1. AlY on amorphous ZrO2: ML-r2SCAN meta-GGA (remark: a learned potential made the glass; this method failed a lab check) effective work function 3.6 eV
2. Ta3Re on amorphous Al2O3 with 4.5 O/nm² between them: ML-r2SCAN meta-GGA (remark: a learned potential made the glass; this method failed a lab check) effective work function 4.2 eV
3. ScSb in contact with ZrO$_2$, interfacial oxygen 4.5 nm⁻²: ML-r2SCAN meta-GGA (remark: a learned potential made the glass; this method failed a lab check) effective work function 3.8 eV
4. BiPt on amorphous HfO2 with 4.5 O/nm² between them: ML-r2SCAN meta-GGA (remark: a learned potential made the glass; this method failed a lab check) effective work function 5.2 eV
5. crystalline Re$_3$Ti in contact with ZrO$_2$: ML-r2SCAN meta-GGA (remark: a learned potential made the glass; this method failed a lab check) effective work function 4.0 eV
6. Ni$_3$Co in contact with SiO$_2$: ML-r2SCAN meta-GGA (remark: a learned potential made the glass; this method failed a lab check) effective work function 4.3 eV
7. crystalline HfC on amorphous SiO2: ML-r2SCAN meta-GGA (remark: a learned potential made the glass; this method failed a lab check) effective work function 4.3 eV
8. crystalline CaIr in contact with HfO$_2$: ML-r2SCAN meta-GGA (remark: a learned potential made the glass; this method failed a lab check) effective work function 3.6 eV
9. crystalline Hf3TaN4 on amorphous ZrO2: ML-r2SCAN meta-GGA (remark: a learned potential made the glass; this method failed a lab check) effective work function 4.1 eV
10. crystalline NiTiN$_2$ in contact with HfSiO$_4$: ML-r2SCAN meta-GGA (remark: a learned potential made the glass; this method failed a lab check) effective work function 4.4 eV
11. MnW in contact with ZrO$_2$: ML-r2SCAN meta-GGA (remark: a learned potential made the glass; this method failed a lab check) effective work function 4.1 eV
12. Ni$_3$Cu in contact with SiO$_2$: ML-r2SCAN meta-GGA (remark: a learned potential made the glass; this method failed a lab check) effective work function 4.3 eV
13. largely disordered Pt$_3$Y in contact with HfO$_2$, interfacial oxygen 2 nm⁻²: ML-r2SCAN meta-GGA (remark: a learned potential made the glass; this method failed a lab check) effective work function 4.7 eV
14. Pt$_3$Tc in contact with HfO$_2$, interfacial oxygen 4.5 nm⁻²: ML-r2SCAN meta-GGA (remark: a learned potential made the glass; this method failed a lab check) effective work function 5.5 eV
15. largely disordered Re$_3$Pt in contact with SiO$_2$: ML-r2SCAN meta-GGA (remark: a learned potential made the glass; this method failed a lab check) effective work function 4.6 eV
16. Zn$_3$Ru in contact with SiO$_2$: ML-r2SCAN meta-GGA (remark: a learned potential made the glass; this method failed a lab check) effective work function 3.8 eV
17. Al3Be on amorphous Al2O3: ML-r2SCAN meta-GGA (remark: a learned potential made the glass; this method failed a lab check) effective work function 3.6 eV
18. Mg3Ca on amorphous Al2O3: ML-r2SCAN meta-GGA (remark: a learned potential made the glass; this method failed a lab check) effective work function 3.3 eV
19. AlFe in contact with ZrO$_2$: ML-r2SCAN meta-GGA (remark: a learned potential made the glass; this method failed a lab check) effective work function 3.7 eV
20. Tl3Pt on amorphous ZrO2: ML-r2SCAN meta-GGA (remark: a learned potential made the glass; this method failed a lab check) effective work function 3.9 eV
21. CrBa in contact with ZrO$_2$: ML-r2SCAN meta-GGA (remark: a learned potential made the glass; this method failed a lab check) effective work function 3.6 eV
22. Ba3Ti on amorphous HfO2 with 7 O/nm² between them: ML-r2SCAN meta-GGA (remark: a learned potential made the glass; this method failed a lab check) effective work function 3.3 eV
23. Sn$_3$Pt in contact with HfO$_2$, interfacial oxygen 2 nm⁻²: ML-r2SCAN meta-GGA (remark: a learned potential made the glass; this method failed a lab check) effective work function 4.7 eV
24. Ba3Ir on amorphous Al2O3: ML-r2SCAN meta-GGA (remark: a learned potential made the glass; this method failed a lab check) effective work function 3.2 eV
25. Si in contact with HfSiO$_4$: ML-r2SCAN meta-GGA (remark: a learned potential made the glass; this method failed a lab check) effective work function 4.0 eV
26. crystalline MoAlC$_2$ in contact with HfSiO$_4$, interfacial oxygen 4.5 nm⁻²: ML-r2SCAN meta-GGA (remark: a learned potential made the glass; this method failed a lab check) effective work function 4.3 eV
27. largely disordered ReTl in contact with Al$_2$O$_3$, interfacial oxygen 4.5 nm⁻²: ML-r2SCAN meta-GGA (remark: a learned potential made the glass; this method failed a lab check) effective work function 4.7 eV
28. La3Zn on amorphous ZrO2: ML-r2SCAN meta-GGA (remark: a learned potential made the glass; this method failed a lab check) effective work function 3.6 eV
29. Ir$_3$Co in contact with HfO$_2$: ML-r2SCAN meta-GGA (remark: a learned potential made the glass; this method failed a lab check) effective work function 4.7 eV
30. CuSi in contact with HfO$_2$, interfacial oxygen 2 nm⁻²: ML-r2SCAN meta-GGA (remark: a learned potential made the glass; this method failed a lab check) effective work function 4.0 eV
31. Co$_3$Zr in contact with HfO$_2$: ML-r2SCAN meta-GGA (remark: a learned potential made the glass; this method failed a lab check) effective work function 3.8 eV
32. Ir$_3$Lu in contact with HfO$_2$: ML-r2SCAN meta-GGA (remark: a learned potential made the glass; this method failed a lab check) effective work function 4.0 eV